Rough figures, taken from calculations and perturbed at random

## monoclinic HfO2 (space group P21/c), In on Hf's site next to Mg on Hf's site
approximate HSE06 results
remark: the host may rearrange around In_Hf–Mg_Hf(0)
binding energy in the neutral charge state: 0.64 eV

## wurtzite GaN, Be_Ga-Fe_Ga complex
approximate HSE06 results
complex binding energy, Be_Ga(-1) + Fe_Ga(0) → Be_Ga–Fe_Ga(-1): -0.02 eV

## crystalline InGaZnO4, with Ga and Zn ordered in rows, Si_Ga substitutional defect adjacent to a vacancy on the Ga sublattice
approximate HSE06 results
remark: the host may rearrange around Si_Ga–v_Ga(+1); Si_Ga–v_Ga can rearrange into a lower defect; the host may rearrange around v_Ga(0); v_Ga can rearrange into a lower defect
fixed-charge binding energy (q = +1): 0.9 eV

## 2H-MoS2 (space group P63/mmc), V_S defect and P substituting for S on neighbouring sites
approximate HSE06 results
remark: P_S–v_S(-2) has its parts in two layers
binding energy of the -2 complex: -0.01 eV

## low quartz (SiO2), nearest-neighbor pair of a C_O substitution and C replacing an O atom
approximate HSE06 results
remark: C_O–C_O(-2) has rearranged away from the named sites
binding energy (positive if they attract) (C_O(-1) + C_O(-1) → C_O–C_O(-2)): 1.82 eV

## Ge-I, In_Ge-V_Ge complex
approximate HSE06 results
binding energy for In_Ge(-1) + v_Ge(0) → In_Ge–v_Ge(-1): 1.45 eV

## diamond cubic Si, Al on Si's site next to a vacancy of Si
approximate HSE06 results
binding energy (positive if they attract) (Al_Si(-1) + v_Si(+2) → Al_Si–v_Si(+1)): 2.2 eV

## monoclinic ZrO2, nearest-neighbor pair of an O atom at an interstitial site and a Nb atom occupying a Zr site
approximate HSE06 results
binding energy of the complex formed via Nb_Zr(+1) + O_i(+1) → Nb_Zr–O_i(+2): -0.03 eV